PrEu2TaS6 (P21/c)
functional: ML-HSE
remark: 4f moments left out
net magnetic moment μ: 1.145 Bohr magnetons per atom